Predictions of a model fitted to DFT for real and hypothetical materials

ML-r²SCAN+rVV10 with HSE06 band edges run on Mo(110) on PbWO4(101) (scheelite structure) finished: Schottky barrier height for electrons = 1.41 eV
ML-r²SCAN+rVV10 with HSE06 band edges run on Al5C3N(0001) [P63/mmc]/Y2O3(110) [Ia-3] interface finished: valence band offset Ev(film) − Ev(substrate) = 2.45 eV